{"formula": "Y3Sc3Ir2Pt2Rh2", "sg": "P4/mmm", "xc": "ML-r2SCAN", "Debye temperature [K]": 263}
{"formula": "Mg6Ge2Si", "sg": "P-62m", "xc": "ML-r2SCAN", "Debye temperature [K]": 469}
{"formula": "FeV2Ge6", "sg": "C222", "xc": "ML-r2SCAN", "Debye temperature [K]": 502}
{"formula": "potassium cobalt fluoride K2CoF5", "sg": "Pmmm", "xc": "ML-r2SCAN+U", "Debye temperature [K]": 340}
{"formula": "CuAu5", "sg": "P4/mmm", "xc": "ML-r2SCAN", "Debye temperature [K]": 147}
{"formula": "Tl(TaO3)3", "sg": "R-3", "xc": "ML-r2SCAN+rVV10", "Debye temperature [K]": 352}
{"formula": "Sr2Ge4MgGa3", "sg": "P-4m2", "xc": "ML-r2SCAN", "Debye temperature [K]": 242}
{"formula": "Ag3PtSc3O8", "sg": "C2/m", "xc": "ML-r2SCAN", "Debye temperature [K]": 303}
{"formula": "sodium lithium bismuth sulfide NaLiBiS4", "sg": "Pccn", "xc": "ML-r2SCAN", "Debye temperature [K]": 227}
{"formula": "HfZn5O9F", "sg": "P1", "xc": "ML-r2SCAN+U", "Debye temperature [K]": 405}
{"formula": "Zr3In5Sb20Pd2", "sg": "P-4m2", "xc": "ML-r2SCAN", "Debye temperature [K]": 226}
{"formula": "Y2CO", "sg": "I41/amd", "xc": "ML-r2SCAN", "Debye temperature [K]": 584}
{"formula": "silver tantalum sulfide Ag3TaS4", "sg": "I-42m", "xc": "ML-r2SCAN+rVV10", "Debye temperature [K]": 157}
{"formula": "La4CoCu3", "sg": "Pm", "xc": "ML-r2SCAN", "Debye temperature [K]": 155}
{"formula": "La-Cu-Au compound LaCu4Au", "sg": "Imm2", "xc": "ML-r2SCAN", "Debye temperature [K]": 226}
{"formula": "In-Ga-Bi compound In8GaBi6", "sg": "R-3", "xc": "ML-r2SCAN+rVV10", "Debye temperature [K]": 107}